Learned estimates of DFT results for materials that may not exist

When the Hg₀.₃₁₂₅Zn₀.₆₈₇₅Se₀.₈₇₅Te₀.₁₂₅/Cd₀.₂₅Mg₀.₇₅Se₀.₆₂₅Te₀.₃₇₅ interface, (110) orientation, at the in-plane lattice constant of GaSb is calculated with ML-HSE06 + spin-orbit coupling (remark: this method failed a lab check), the electron barrier from Hg₀.₃₁₂₅Zn₀.₆₈₇₅Se₀.₈₇₅Te₀.₁₂₅ into Cd₀.₂₅Mg₀.₇₅Se₀.₆₂₅Te₀.₃₇₅ is 1.2 eV. We ran ML-HSE06 + spin-orbit coupling on the Cd₀.₈₇₅Zn₀.₁₂₅Te/Mg₀.₁₂₅Cd₀.₈₇₅Te interface, (001) orientation, at the in-plane lattice constant of Cd₀.₃₇₅Mg₀.₆₂₅Te (remark: this method failed a lab check) and found that its electron barrier from Zn₀.₁₂₅Cd₀.₈₇₅Te into Cd₀.₈₇₅Mg₀.₁₂₅Te is 0.1 eV. When the Al₀.₈₇₅In₀.₁₂₅N/Ga₀.₇₅In₀.₂₅N interface, (0001) orientation, at the in-plane lattice constant of GaN is calculated with ML-HSE06 + spin-orbit coupling (remark: this method failed a lab check), the electron barrier from In₀.₁₂₅Al₀.₈₇₅N into In₀.₂₅Ga₀.₇₅N is -1.3 eV. We ran ML-HSE06 + spin-orbit coupling on the Ga₀.₁₈₇₅Al₀.₈₁₂₅N/Al₀.₉₃₇₅In₀.₀₆₂₅N interface, (101̄0) orientation, at the in-plane lattice constant of In₀.₂₅Ga₀.₇₅N (remark: this method failed a lab check) and found that its electron barrier from Al₀.₈₁₂₅Ga₀.₁₈₇₅N into In₀.₀₆₂₅Al₀.₉₃₇₅N is 0.0 eV. When the Ga₀.₃₇₅Al₀.₆₂₅N/ZnO interface, (0001) orientation, at the in-plane lattice constant of GaN is calculated with ML-HSE06 + spin-orbit coupling (remark: this method failed a lab check), the electron barrier from Al₀.₆₂₅Ga₀.₃₇₅N into ZnO is -1.1 eV. We ran ML-HSE06 + spin-orbit coupling on the Si/Ge₀.₅₉₃₇₅Si₀.₄₀₆₂₅ interface, (001) orientation, at the in-plane lattice constant of Si₀.₃₇₅Ge₀.₆₂₅ (remark: this method failed a lab check) and found that its electron barrier from Si into Si₀.₄₀₆₂₅Ge₀.₅₉₃₇₅ is 0.5 eV. We ran ML-HSE06 + spin-orbit coupling on the GaAs/AlSb₀.₉₃₇₅As₀.₀₆₂₅ interface, (001) orientation, at the in-plane lattice constant of CdSe (remark: this method failed a lab check) and found that its electron barrier from GaAs into AlAs₀.₀₆₂₅Sb₀.₉₃₇₅ is 1.1 eV. When the In₀.₃₁₂₅Ga₀.₆₈₇₅As₀.₇₅Sb₀.₂₅/Ga₀.₅In₀.₅P interface, (001) orientation, at the in-plane lattice constant of GaAs is calculated with ML-HSE06 + spin-orbit coupling (remark: this method failed a lab check), the electron barrier from In₀.₃₁₂₅Ga₀.₆₈₇₅As₀.₇₅Sb₀.₂₅ into In₀.₅Ga₀.₅P is 0.4 eV. We ran ML-HSE06 + spin-orbit coupling on the InAs/In₀.₁₈₇₅Al₀.₈₁₂₅As₀.₆₈₇₅Sb₀.₃₁₂₅ interface, (001) orientation, at the in-plane lattice constant of GaSb (remark: this method failed a lab check) and found that its electron barrier from InAs into In₀.₁₈₇₅Al₀.₈₁₂₅As₀.₆₈₇₅Sb₀.₃₁₂₅ is 1.1 eV. When the In₀.₆₂₅Ga₀.₃₇₅As₀.₅₆₂₅P₀.₄₃₇₅/In₀.₆₈₇₅Al₀.₂₅Ga₀.₀₆₂₅As₀.₉₃₇₅P₀.₀₆₂₅ interface, (110) orientation, at the in-plane lattice constant of InAs₀.₄₃₇₅P₀.₅₆₂₅ is calculated with ML-HSE06 + spin-orbit coupling (remark: this method failed a lab check), the electron barrier from In₀.₆₂₅Ga₀.₃₇₅As₀.₅₆₂₅P₀.₄₃₇₅ into In₀.₆₈₇₅Al₀.₂₅Ga₀.₀₆₂₅As₀.₉₃₇₅P₀.₀₆₂₅ is 0.2 eV. We ran ML-HSE06 + spin-orbit coupling on the Ga₀.₃₁₂₅Al₀.₆₈₇₅As/AlP₀.₃₇₅As₀.₆₂₅ interface, (001) orientation, at the in-plane lattice constant of GaAs (remark: this method failed a lab check) and found that its electron barrier from Al₀.₆₈₇₅Ga₀.₃₁₂₅As into AlAs₀.₆₂₅P₀.₃₇₅ is -0.3 eV. We ran ML-HSE06 + spin-orbit coupling on the In₀.₃₁₂₅Ga₀.₆₈₇₅As₀.₇₅Sb₀.₂₅/Ga₀.₇₅In₀.₂₅As interface, (001) orientation, at the in-plane lattice constant of InP (remark: this method failed a lab check) and found that its electron barrier from In₀.₃₁₂₅Ga₀.₆₈₇₅As₀.₇₅Sb₀.₂₅ into In₀.₂₅Ga₀.₇₅As is -0.1 eV. We ran ML-HSE06 + spin-orbit coupling on the Si/MgSe₀.₀₆₂₅S₀.₉₃₇₅ interface, (001) orientation, at the in-plane lattice constant of Si₀.₅Ge₀.₅ (remark: this method failed a lab check) and found that its electron barrier from Si into MgS₀.₉₃₇₅Se₀.₀₆₂₅ is 0.8 eV. When the GaSb₀.₆₂₅As₀.₃₇₅/Al₀.₃₁₂₅In₀.₆₈₇₅As interface, (001) orientation, at the in-plane lattice constant of GaSb is calculated with ML-HSE06 + spin-orbit coupling (remark: this method failed a lab check), the electron barrier from GaAs₀.₃₇₅Sb₀.₆₂₅ into In₀.₆₈₇₅Al₀.₃₁₂₅As is -0.1 eV. We ran ML-HSE06 + spin-orbit coupling on the Ga₀.₅In₀.₅As/Zn₀.₄₃₇₅Cd₀.₃₁₂₅Mg₀.₂₅S₀.₁₂₅Se₀.₈₇₅ interface, (001) orientation, at the in-plane lattice constant of Al₀.₂₅Ga₀.₇₅P (remark: this method failed a lab check) and found that its electron barrier from In₀.₅Ga₀.₅As into Zn₀.₄₃₇₅Cd₀.₃₁₂₅Mg₀.₂₅S₀.₁₂₅Se₀.₈₇₅ is 0.2 eV. We ran ML-HSE06 + spin-orbit coupling on the GaSb/ZnTe₀.₇₅Se₀.₂₅ interface, (110) orientation, at the in-plane lattice constant of Ge (remark: this method failed a lab check) and found that its electron barrier from GaSb into ZnSe₀.₂₅Te₀.₇₅ is 0.4 eV.